Task: estimate the ML-r2SCAN result for ThAsCl (space group P4/nmm) (evaluated at temperature T = 300 K).
Answer: lattice thermal conductivity κ_L for 100 nm grains 4.03 W/m-K

Q: What does ML-r2SCAN give for GaCr3HfSe8 (space group R3m) (at 300 K)?
A: The lattice thermal conductivity κ_L for 100 nm grains is 2.98 W/m-K.

Task: estimate the ML-r2SCAN result for GaS (space group Pnnm) (evaluated at temperature T = 300 K).
Answer: lattice thermal conductivity κ_L for 100 nm grains 5.1 W/m-K

Task: estimate the ML-r2SCAN result for NaF (space group Fm-3m) (at 300 K).
Answer: lattice thermal conductivity κ_L for 100 nm grains 11.3 W/m-K

Task: estimate the ML-r2SCAN+rVV10 result for Cu8HfSi3S12 (space group P1) (evaluated at temperature T = 300 K).
Answer: lattice thermal conductivity κ_L for 100 nm grains 1.01 W/m-K

Task: estimate the ML-r2SCAN result for NiP2O6 (space group P-31m) (evaluated at temperature T = 300 K).
Answer: lattice thermal conductivity κ_L for 100 nm grains 14.0 W/m-K

Task: estimate the ML-r2SCAN+U result for Zn2Sn3O8 (space group C2/m) (at 300 K).
Answer: lattice thermal conductivity κ_L for 100 nm grains 7.9 W/m-K

Q: What does ML-r2SCAN give for SrC7N10 (space group R-3) (evaluated at temperature T = 300 K)?
A: The lattice thermal conductivity κ_L for 100 nm grains is 1.07 W/m-K.

Task: estimate the ML-r2SCAN result for Ge4Se3S (space group P-1) (at 300 K).
Answer: lattice thermal conductivity κ_L for 100 nm grains 2.63 W/m-K

Task: estimate the ML-r2SCAN result for Ca20H5I3N10Cl2 (space group Pmm2) (at 300 K).
Answer: lattice thermal conductivity κ_L for 100 nm grains 2.04 W/m-K

Q: What does ML-r2SCAN give for BaCu(CO3)F2 (space group Pbcm) (evaluated at temperature T = 300 K)?
A: The lattice thermal conductivity κ_L for 100 nm grains is 1.52 W/m-K.

Task: estimate the ML-r2SCAN result for La4Zr3O12 (space group P-1) (at 300 K).
Answer: lattice thermal conductivity κ_L for 100 nm grains 3.11 W/m-K

Task: estimate the ML-r2SCAN+rVV10 result for ThCaI6 (space group P-31c) (at 300 K).
Answer: lattice thermal conductivity κ_L for 100 nm grains 0.406 W/m-K

Q: What does ML-r2SCAN give for Th2SbPS8Br2 (space group C2/m) (evaluated at temperature T = 300 K)?
A: The lattice thermal conductivity κ_L for 100 nm grains is 0.59 W/m-K.

Task: estimate the ML-r2SCAN result for BaRuO4 (space group I41/a) (at 300 K).
Answer: lattice thermal conductivity κ_L for 100 nm grains 1.17 W/m-K

Q: What does ML-r2SCAN+rVV10 give for AgPS2 (space group Pnma) (evaluated at temperature T = 300 K)?
A: The lattice thermal conductivity κ_L for 100 nm grains is 0.74 W/m-K.

Q: What does ML-r2SCAN+rVV10 give for Ba3Te2S (space group P-3m1) (evaluated at temperature T = 300 K)?
A: The lattice thermal conductivity κ_L for 100 nm grains is 2.54 W/m-K.

Task: estimate the ML-r2SCAN result for ZnIrNbO6 (space group P4_2nm) (evaluated at temperature T = 300 K).
Answer: lattice thermal conductivity κ_L for 100 nm grains 3.43 W/m-K

Task: estimate the ML-r2SCAN+U+rVV10 result for Ce6OsBr10 (space group P-1) (at 300 K).
Answer: lattice thermal conductivity κ_L for 100 nm grains 0.58 W/m-K

Q: What does ML-r2SCAN+rVV10 give for SrI2 (space group P21/c) (at 300 K)?
A: The lattice thermal conductivity κ_L for 100 nm grains is 0.53 W/m-K.

Task: estimate the ML-r2SCAN result for LiInP2O7 (space group P2_1) (evaluated at temperature T = 300 K).
Answer: lattice thermal conductivity κ_L for 100 nm grains 2.08 W/m-K

Task: estimate the ML-r2SCAN result for CdNbAsO6 (space group P-31c) (evaluated at temperature T = 300 K).
Answer: lattice thermal conductivity κ_L for 100 nm grains 3.25 W/m-K

Task: estimate the ML-r2SCAN+rVV10 result for BaRaSr4S6 (space group P-1) (evaluated at temperature T = 300 K).
Answer: lattice thermal conductivity κ_L for 100 nm grains 2.29 W/m-K

Task: estimate the ML-r2SCAN result for Gd4Hf3O12 (space group P1) (evaluated at temperature T = 300 K).
Answer: lattice thermal conductivity κ_L for 100 nm grains 2.11 W/m-K